NaTlO$_2$ (10$\bar{1}$4)/RbHoSe$_2$ (10$\bar{1}$1) interface by ML-r²SCAN+rVV10 with HSE06 band edges (remark: 4f levels left out) -> valence band discontinuity ΔE$_v$ (positive if higher in NaTlO$_2$) -1.14 eV
R-3m NaScO2(10-14) on R-3 NiTiO3(10-11) by ML-r²SCAN+rVV10 with HSE06 band edges -> valence band discontinuity ΔE$_v$ (positive if higher in NaScO$_2$) -0.18 eV
SrMg$_2$As$_2$ (0001)/RuP$_2$ (010) interface by ML-r²SCAN+rVV10 with HSE06 band edges -> valence band discontinuity ΔE$_v$ (positive if higher in SrMg$_2$As$_2$) 0.34 eV
CaO (100)/BaF$_2$ (111) interface, fit 3 by ML-r²SCAN+rVV10 with HSE06 band edges -> valence band discontinuity ΔE$_v$ (positive if higher in CaO) 3.82 eV
P-4m2 HgCdTe2(100) [zincblende (110)] on F-43m GaSb(110), fit 2 by ML-r²SCAN+rVV10 with HSE06 band edges -> valence band discontinuity ΔE$_v$ (positive if higher in HgCdTe$_2$) -0.61 eV
Cu$_2$ZnSiS$_4$ (010)/SrS (100) interface by ML-r²SCAN+rVV10 with HSE06 band edges -> valence band discontinuity ΔE$_v$ (positive if higher in Cu$_2$ZnSiS$_4$) 0.29 eV
LiC (112)/Ba$_2$Bi$_2$O$_5$ (10$\bar{1}$) interface by ML-r²SCAN+rVV10 with HSE06 band edges -> valence band discontinuity ΔE$_v$ (positive if higher in LiC) -1.08 eV
Sc$_2$O$_2$S (0001)/AlSb (100) interface by ML-r²SCAN+rVV10 with HSE06 band edges -> valence band discontinuity ΔE$_v$ (positive if higher in Sc$_2$O$_2$S) -2.38 eV
Sr$_3$Ti$_2$O$_7$ (001)/cubic CdS (110) interface by ML-r²SCAN+rVV10 with HSE06 band edges -> valence band discontinuity ΔE$_v$ (positive if higher in Sr$_3$Ti$_2$O$_7$) -0.62 eV
P21/m ZrSe3(001) on I-4 Cu2ZnSnS4(100) by ML-r²SCAN+rVV10 with HSE06 band edges -> valence band discontinuity ΔE$_v$ (positive if higher in ZrSe$_3$) 0.73 eV
RbErO$_2$ (0001)/Ga$_7$Te$_{10}$ (01$\bar{1}$2) interface by ML-r²SCAN+rVV10 with HSE06 band edges (remark: 4f levels left out) -> valence band discontinuity ΔE$_v$ (positive if higher in RbErO$_2$) 0.20 eV
Sc$_2$Te$_3$ (001)/Sm$_2$O$_2$S (0001) interface by ML-r²SCAN+rVV10 with HSE06 band edges (remark: 4f levels left out) -> valence band discontinuity ΔE$_v$ (positive if higher in Sc$_2$Te$_3$) 2.12 eV